Surrogate-model predictions

ML-HSE06 run on 4H-SiC, complex of a Cr interstitial defect and Si-site P finished: pair binding energy (positive if bound) for (P_Si-Cr_i)^{2+} from P_Si^{+} + Cr_i^{+} = -0.33 eV